# Learned estimates of DFT results for possibly hypothetical materials (not calculations)

Compound & Space group & Case & Functional & Remark & Result \\
\hline
monoclinic Zr3Th2Sc5O2N8(100) surface & Cm, #8 & - & ML-r²SCAN & - & surface energy per unit area 1.16 J/m² \\
half-Heusler RuTaSb & - & Se_Sb center, under the most favorable growth conditions for the defect & ML-r2SCAN with HSE06 band edges & further charges may be stable & defect formation enthalpy with the Fermi energy at midgap 1.18 eV \\
stack of two GaGeTe3 monolayers & - & - & ML-r2SCAN+rVV10 & this method failed a lab check & work of separation 0.274 J/m² \\
amorphous H0.47Co0.33N0.2 (2.236 g/cc) & - & - & ML-r2SCAN+rVV10 & a learned potential made the glass & Young's modulus E 140 GPa \\
InAs0.6875P0.3125/In0.625Al0.125Ga0.25As on InP(110) & - & - & ML-HSE06 with spin–orbit coupling & this method failed a lab check & valence band offset (first layer relative to the second layer) 0.05 eV \\
AgMg(110)/Hf-terminated orthorhombic perovskite-type SrHfO3(101) & - & - & ML-r2SCAN+rVV10 with HSE06 band edges & - & n-type Schottky barrier 1.94 eV \\
amorphous Ga0.8Hf0.2O1.37N0.15/Ge heterojunction & - & - & ML-r2SCAN with hybrid band edges & a learned potential made the glass; this method failed a lab check & conduction band offset (insulator minus the semiconductor) 0.86 eV \\
Na6CdO4 & P63mc & (10-10) surface & ML-r²SCAN & - & ionization potential 2.74 eV \\
Fm-3m Na2O(110) on Fd-3m MgAl2O4(110) & - & - & ML-r2SCAN+rVV10 with HSE06 band edges & - & valence band offset (film relative to the substrate) 1.39 eV \\
Sr23CuW7ReO48 & P-1 & - & ML-r²SCAN & - & B_0 109 GPa \\
amorphous S45Zn35Sn15Ti5 oxide & - & - & ML-r2SCAN+rVV10 & a learned potential made the glass & energy of formation -1.90 eV atom⁻¹ \\
tetragonal Zr2PbO6(100) surface & P42/mnm, #136 & - & ML-r2SCAN+rVV10 & - & surface energy per unit area 1.37 J/m² \\